Estimated by a model fitted to DFT

Formula & Space group & System & Functional & Remark & Result \\
\hline
4H-SiC & - & pair made of aluminum incorporated on the silicon sublattice and germanium incorporated on the carbon sublattice & ML-hybrid DFT (HSE06) & - & binding energy of the complex for (Al$_\text{Si}$–Ge$_\text{C}$)$^{×}$ formed from Al$_\text{Si}$′ + Ge$_\text{C}^{•}$ (positive means attraction) 0.77 eV \\
monoclinic HfO$_2$ & - & pair made of arsenic incorporated on the hafnium sublattice and copper incorporated on the hafnium sublattice & surrogate hybrid DFT (HSE06) & shallow levels aren't counted & (4-/6-) charge transition level above the VBM 5.39 eV \\
monoclinic ZrO2 & P21/c & As on O's site next to interstitial Ni & ML-hybrid DFT (HSE06) & shallow levels aren't counted & (4+/3+) charge transition level above the VBM 1.79 eV \\
GaN & - & pair made of scandium incorporated on the gallium sublattice and interstitial chlorine & ML-estimated hybrid DFT (HSE06) & - & binding energy of the complex for neutral pair from neutral constituents (positive means attraction) 0.56 eV \\
Si & - & pair made of aluminum at a substitutional site and palladium at a substitutional site & ML-estimated hybrid DFT (HSE06) & - & binding energy of the complex for Fermi level at the conduction band minimum (positive means attraction) 0.29 eV \\